Estimates for ideal, clean interfaces

With estimated r²SCAN+rVV10, we obtain for Fm-3m Pt(111) on Pm-3m YAg(111) a work of separation of 4.76 J/m².

Calculations on Sr2Nb2O7(010)/YTaO4(010) with estimated r²SCAN+rVV10 yield a work of separation of 0.68 J/m².

Calculations on Pm-3m AuZn(100) on F-43m CuCl(110) with estimated r²SCAN+rVV10 (remark: this method failed a lab check: work of separation) yield a work of separation of 1.28 J/m².

Calculations on Hf3AlN(001)/Co2Si(101) with estimated r²SCAN+rVV10 yield a work of separation of 4.5 J/m².

Calculations on Sr(111) on VB(101) (CrB structure) with estimated r²SCAN+rVV10 (remark: this method has passed no lab check, and failed one on pairs that react) yield a work of separation of 2.13 J/m².

With estimated r²SCAN+rVV10, we obtain for ZrH2(101)/HfSi2(001) a work of separation of 2.15 J/m².

Calculations on Ca3V2O8(100)/InGaN2(110) [wurtzite (10-10)] with estimated r²SCAN+rVV10 yield a work of separation of 1.84 J/m².

Calculations on WC(11-20)/BaSnO3(100) with estimated r²SCAN+rVV10 (remark: this method failed a lab check: work of separation) yield a work of separation of 2.63 J/m².

Calculations on hexagonal Co(0001)/KLaO2(10-14) with estimated r²SCAN+rVV10 (remark: this method failed a lab check: work of separation) yield a work of separation of 0.69 J/m².

Calculations on CsS(010)/GaS(0001) with estimated r²SCAN+rVV10 yield a work of separation of 0.22 J/m².

Calculations on a film of Sr(001) on Mo-terminated SrMoO3(001) with estimated r²SCAN+rVV10 (remark: this method has passed no lab check, and failed one on pairs that react) yield a work of separation of 1.63 J/m².

Calculations on P6/mmm HfB2(10-11) on P41212 TeO2(100) with estimated r²SCAN+rVV10 (remark: this method failed a lab check: work of separation) yield a work of separation of 1.52 J/m².

Calculations on Th(100)/Na(100) with estimated r²SCAN+rVV10 yield a work of separation of 0.7 J/m².

With estimated r²SCAN+rVV10, we obtain for P42/mnm CrO2(101) on P63/mmc Tl(0001) a work of separation of 1.12 J/m².

Calculations on a film of La(001) on B-terminated ScB2(0001) with estimated r²SCAN+rVV10 (remark: this method has passed no lab check, and failed one on pairs that react) yield a work of separation of 4.42 J/m².

With estimated r²SCAN+rVV10, we obtain for IrSi(011)/Ti2O(01-11) a work of separation of 3.57 J/m².